Estimates, from a fitted model

Columns: ML-estimated longitudinal sound velocity [km·s⁻¹]; ML-estimated fusion temperature [K]; ML-estimated formation energy [eV/at.]; ML-estimated Debye θ [K]; ML-estimated mean atomic volume [Å³]
TiZnNi2O2: 6.2 1504 -1.51 420 10.96
Pt1 Zr2: 4.12 1876 -0.83 200 20.0
Ta4AsTe4: 3.08 1715 -0.48 190 24.7
Pt1 Sn1 Y1: 4.30 1971 -1.11 260 21.3
Ba3 Cu3 K1 Ni4 O28 V7: 5.2 1489 -2.23 390 12.99
Tm0.96Te0.5S0.5: 3.90 2119 -1.85 240 23.7
Cr2 Ge3 O12 Sr3: 6.4 1948 -2.59 510 12.60
KBe2Br5: 2.65 612 -1.48 160 28.8
Rh3Bi1.2Pb0.8Se2: 3.71 1163 -0.35 200 20.1
I-42m Cu2.8Ag0.2SbSe4: 3.90 857 -0.22 230 22.9
LuNi0.9Co0.1Sb: 4.46 1704 -0.89 310 20.0
Nb1 Sc3 Zr1: 4.96 1484 -0.08 280 22.7
Ge3 Mg3 O12 Pr2: 6.2 1805 -2.84 480 12.38
Al2 As6 Ca3 Ge3 O21: 5.3 1143 -2.18 400 13.74
K8Si0.06Sn0.94Sb4: 2.89 944 -0.54 160 40.3
Ag2Se0.02O0.98: 3.44 1138 -0.15 130 17.46
Co1 Yb1: 3.32 1186 -0.17 200 18.90
Ce0.05Dy0.95: 2.97 1532 -0.04 170 31.5
Fm-3m Mg2Si0.2925Ge0.0975Sn0.6Bi0.01: 5.5 1152 -0.28 400 23.9
Ag1 Co1 S2: 4.75 1255 -0.39 270 17.19
Cr3 Cs5 I14: 2.01 839 -1.11 100 41.6
Im-3 Ba0.92Ni4Sb7.84Sn4.16: 4.24 1071 -0.31 260 23.6
LuNi0.97Co0.03Sb: 4.47 1756 -0.91 320 20.0
Cl2O5: 2.99 240 -0.03 210 15.87
Mg1 Sb2 Sr2: 3.77 1402 -1.03 230 33.3
K4 Sb9 Zn9: 3.11 939 -0.32 180 27.3
ZnIn4As4S: 4.28 1288 -0.40 240 26.4
Ba1 H4 Mo1 O6: 3.91 784 -1.78 280 12.13
SmDyS3: 4.70 1874 -2.34 280 22.5
Fe3 O30 P7 Te4: 5.3 1032 -1.95 420 12.79
R-3 CrGeS3: 4.42 1210 -0.69 300 19.49
Ba0.92Ni4Sb10.05Sn1.95: 4.19 1095 -0.31 250 23.6